# Approximate values from a learned model for materials that may not exist

crystal & space group & case & method & remark & result \\
\hline
a-Ga$_{87}$Se$_{13}$ & - & - & ML-r2SCAN+D3 & a learned potential made the glass & predicted gap without tail states 1.7 eV \\
SrIr3Al2 & P6/mmm & - & ML-r2SCAN & - & formation energy -0.7 eV per atom \\
single-layer α-In$_{2}$Se$_{3}$ (octahedral In down) on a Ru (10$\bar{1}$1) electrode & - & - & ML-r2SCAN+rVV10 & - & unrelaxed work of separation 3.7 J/m² \\
La2Nd2Al5Ni2 & Pm & - & ML-r2SCAN & - & shear modulus 33 GPa \\
K$_{3}$Fe$_{2}$Sc(SeO$_{3}$)$_{6}$ & P$\bar{3}$1m & - & ML-r2SCAN & - & bulk modulus 44 GPa \\
intermetallic LaSc$_{3}$Nb$_{21}$Fe$_{4}$ & Fd$\bar{3}$m & neutral vacant Sc site (Va$_{Sc}$), Sc-rich & ML-r2SCAN & - & formation energy 3.0 eV \\
Pd (001)/β-NaFeO2-type LiGaO$_{2}$ (010) & - & - & ML-r2SCAN+rVV10 with HSE06 band edges & - & electron barrier 2.1 eV \\
Al0.0625Ga0.9375N/Cd0.1875Zn0.8125O on Al0.0625Ga0.9375N(0001) & - & - & ML-HSE06+SOC & this method failed a lab check & hole barrier from the first layer into the second -0.2 eV \\